Approximate values from a learned model for real and hypothetical materials (not simulated directly):

Calculations on the (010) surface of Hf3ZrN (Pmn21) with ML-r2SCAN meta-GGA yield an E_vac − E_F of 3.4 eV.
Calculations on Ba3ZnPtO6 (R-3c) with ML-r2SCAN meta-GGA yield a mean κ_lat at room temperature with no phonon–isotope scattering (r2SCAN phonon BTE) of 2.5 W/(m K).
Calculations on VBeC (Pnma) with ML-r2SCAN meta-GGA yield a ħω_p of 3.4 eV.
Calculations on Y12Hf15N28 (R-3m) with ML-r2SCAN meta-GGA yield a shear elastic modulus of 157 GPa.